Learned estimates of DFT results (not calculations):

Q: What does ML-DFT (r2SCAN) give for Ag2Ni3BiO8 [R-3m]?
A: The lead of parallel spins over the best other order is 7 meV per magnetic atom.

Q: What does ML-DFT (r2SCAN) give for MnPd3Ge2 [Pnma]?
A: The reflectance (450 nm) is 50.0 %.

Q: What does ML-DFT (r2SCAN) give for Mn6GaCu3Sn4Au16 [Pm]?
A: The spin polarisation of current is 28 %.

Task: estimate the ML-r2SCAN+rVV10 result for Ag(001) on TeO2(101) (paratellurite structure).
Answer: spacing 2.26 Å

Task: estimate the ML-DFT (r2SCAN) result for Ba3Ca2Zn2In3Ni10 [Fmmm].
Answer: reflectance (650 nm) 55.5 %

Q: What does ML-DFT (r2SCAN) give for Ba3Ra3Nb2O11 [Imma]?
A: The elastic constant (C12) is 57 GPa.

Task: estimate the ML-DFT (r2SCAN) result for Ca16Mg13Ni2Ge12Pd12 [P4_2/n].
Answer: daylight through a 10 nm film 34.2 %

Task: estimate the ML-r2SCAN+rVV10 result for LaYO3(100) on top of ZnSiO3(010).
Answer: interface dipole -1.20 eV

Task: estimate the ML-DFT (r2SCAN) result for Ca2YLaSe4 [P2/m].
Answer: wavelength (dip in reflectance) 519 nm

Task: estimate the ML-DFT (r2SCAN) result for the (112) surface of CdAl2S4 [I-4].
Answer: filled surface states above valence top 0.88 eV

Task: estimate the ML-r2SCAN+rVV10 result for IrGe(001) on top of YGe3(001).
Answer: contact potential 0.66 eV

Q: What does ML-DFT (r2SCAN) give for AsAg(IO3)4 [C2]?
A: The Young's modulus is 48.6 GPa.

Task: estimate the ML-DFT (r2SCAN) result for TaCuAl2 [P4/mmm].
Answer: spin polarisation of current -2 %

Task: estimate the ML-r2SCAN+U result for Cs2CoMo4O15 [C2/c].
Answer: hole density of states mass 8.4 m_e

Task: estimate the ML-DFT (r2SCAN) result for K3TlFe2Hg2Au6Se8 [Ibam].
Answer: ionic permittivity 7.0

Q: What does ML-r2SCAN shifted to the HSE06 gap give for InPaF6 [Fm-3m]?
A: The direct absorption at 589 nm is 0.0 per μm.

Task: estimate the ML-r2SCAN+rVV10 result for Sr12Ca2HgSe15 [P-1].
Answer: vibrational free energy (600 K) -206 meV/atom

Task: estimate the ML-DFT (r2SCAN) result for Hf3Ga2SnGe2O15 [Pm].
Answer: widest phonon gap 2 cm-1

Q: What does ML-r2SCAN+rVV10 with HSE06 band edges give for R-3m Cs2O(0001) on Im-3 IrP3(100)?
A: The conduction offset (film less substrate) is 0.90 eV.

Q: What does ML-DFT (r2SCAN) give for Fe4CoPd [C2/m]?
A: The elastic constant (C11) is 263 GPa.

Q: What does ML-DFT (r2SCAN) give for Mg2In19Ga6Co3Ag3 [P-6]?
A: The resistivity times mean free path is 22.3 ×10⁻¹⁶ Ω m².

Q: What does ML-r2SCAN+U shifted to the HSE06 gap give for RbCoF4 [P-1]?
A: The direct absorption at 589 nm is 0.0 per μm.

Task: estimate the ML-DFT (r2SCAN) result for MgZr3Si7Ni9 [P-4m2].
Answer: Debye temperature 501 K

Q: What does ML-DFT (r2SCAN) give for Ca2CuPd3Ga4 [P-4m2]?
A: The elastic constant (C33) is 113 GPa.